These calculated values have been blurred a little, so none is exact

Formula & Space group & System & Theory & Result \\
\hline
SiC & F-43m & palladium migration by the interstitial mechanism, 3C, charge +1, unpaired electrons: 1 & approximate r2SCAN & migration barrier (in all three dimensions) 1.31 eV \\
zinc-blende BAs & - & Cr interstitial [+1], unpaired electrons: 5 & approximate r2SCAN & migration barrier (in all three dimensions) 2.24 eV \\
HfSiO4 & I41/amd & migration of interstitial C, zircon-type, charge +4 & approximate r2SCAN & migration barrier (along [0 0 1]) 2 eV \\
BN & F-43m & interstitially diffusing Na, q = +1, zinc-blende & approximate r2SCAN & kinetic barrier to long-range diffusion (in all three dimensions) 1.33 eV \\
zinc-blende AlAs & - & Sc_Al bound to a nearest-neighbour Al vacancy [-3] & approximate HSE06 & migration energy (in all three dimensions) 2.31 eV \\